## LiFeSb2O7 [Pnna]
ML-DFT-HSE06 results
predicted bandgap: 3.52 eV

## MgAg4Zn2 [I4/mmm]
ML-DFT-r2SCAN results
predicted bandgap: 0.00 eV

## CaAg2Au4In [Pc]
ML-DFT-r2SCAN results
predicted bandgap: 0.00 eV

## ZnGaAlO4 [Imma], point defect Ag_Ga
an ML model of the study of a defect (r2SCAN, against HSE06's band edges) results
remark: further charges may be stable
ΔE_f of the defect at midgap under optimal growth conditions for its formation: 2.86 eV

## Ga2Fe(101) slab [I4/mmm]
ML-DFT-r2SCAN results
work function Φ: 4.39 eV

## amorphous Se-Sb-Ge (16 at.% Sb and 14 at.% Ge, balance Se)
ML-r2SCAN+D3 results
remark: a learned potential made the glass
predicted gap without tail states: 1.54 eV

## amorphous Si63Mg21Sr16 oxide
ML-DFT-HSE06 results
remark: a learned potential made the glass
predicted band gap (tail states included): 5.47 eV

## SrPd2In(10-12) slab [P6_3/mmc]
ML-DFT-r2SCAN results
work function Φ: 3.41 eV